Output of a DFT surrogate (not simulated directly)

[ML-r2SCAN+rVV10 with HSE06 band edges] P63/mmc Ti(0001)/C2/c BiVO4(11-1) Schottky contact (remark: this method failed a lab check): electron barrier = 0.21 eV
[ML-r2SCAN+rVV10 with HSE06 band edges] Cmcm TiSi2(010)/P63mc CdSe(0001)A Schottky contact (remark: this method failed a lab check): electron barrier = -0.04 eV
[ML-r2SCAN+rVV10 with HSE06 band edges] P-3m1 Sc2C(01-11)/Pnma GeSe(100) Schottky contact, lattice match 2 (remark: this method failed a lab check): electron barrier = 0.26 eV
[ML-r2SCAN+rVV10 with HSE06 band edges] I4/mmm ZrAl3(101)/F-43m ZnS(100) Schottky contact, lattice match 2 (remark: this method failed a lab check): electron barrier = 1.59 eV
[ML-r2SCAN+rVV10 with HSE06 band edges] P4/nmm ZrSiSe(001)/4H SiC(10-10) Schottky contact (remark: this method failed a lab check): electron barrier = 1.60 eV
[ML-r2SCAN+rVV10 with HSE06 band edges] Fm-3m Au(100)/R-3m CdCN2(01-12) Schottky contact (remark: this method failed a lab check): electron barrier = 2.52 eV
[ML-r2SCAN+rVV10 with HSE06 band edges] Fm-3m Cu(100)/Imma Zn2SnO4(010) [spinel (110)] Schottky contact (remark: this method failed a lab check): electron barrier = 0.51 eV
[ML-r2SCAN+rVV10 with HSE06 band edges] P42/mnm MoO2(100)/P63/mmc MoSe2(0001) Schottky contact (remark: this method failed a lab check): electron barrier = 1.35 eV
[ML-r2SCAN+rVV10 with HSE06 band edges] I-4 Ni3P(110)/Fm-3m NaI(110) Schottky contact (remark: this method failed a lab check): electron barrier = 2.05 eV
[ML-r2SCAN+rVV10 with HSE06 band edges] P4/mmm NbRu(111)/C2/m GaTe(20-1) Schottky contact (remark: this method failed a lab check): electron barrier = 1.04 eV
[ML-r2SCAN+rVV10 with HSE06 band edges] P213 CoSi(111)/C2/m As2Te3(100) Schottky contact (remark: this method failed a lab check): electron barrier = 0.27 eV
[ML-r2SCAN+rVV10 with HSE06 band edges] P63/mmc Ti(10-11)/Fm-3m SrTe(100) Schottky contact (remark: this method failed a lab check): electron barrier = 0.16 eV
[ML-r2SCAN+rVV10 with HSE06 band edges] Pm-3m AuZn(100) on Pnna BiTaO4(010) (remark: this method failed a lab check): electron barrier = 1.32 eV
[ML-r2SCAN+rVV10 with HSE06 band edges] Cmcm ZrTe5(021)/P21/c ZrO2(110) Schottky contact (remark: this method failed a lab check): electron barrier = 2.17 eV
[ML-r2SCAN+rVV10 with HSE06 band edges] Pm-3m YPt3(110)/P-4m2 Si3Ge(112) [diamond structure (110)] Schottky contact (remark: this method failed a lab check): electron barrier = 0.57 eV
[ML-r2SCAN+rVV10 with HSE06 band edges] P63/mmc CrSb(0001)/P-3m1 Ge2Sb2Te5(0001) Schottky contact (remark: this method failed a lab check): electron barrier = 0.00 eV